# Output of a DFT surrogate for materials that may not exist

With ML-r2SCAN+rVV10 with HSE06 band edges, we obtain for Pt(111) on a MgTiO3(10−14) substrate an electron barrier height of 1.90 eV. With ML-r2SCAN+rVV10 with HSE06 band edges, we obtain for Pt(111) on a BeAl2O4(101) substrate an electron barrier height of 5.38 eV. Calculations on Ni(111) on a NaF(001) substrate with ML-r2SCAN+rVV10 with HSE06 band edges yield an electron barrier height of 4.02 eV. With ML-r2SCAN+rVV10 with HSE06 band edges, we obtain for Ir(111) on LaAlO3(10−14) (rhombohedral perovskite structure) an electron barrier height of 2.15 eV.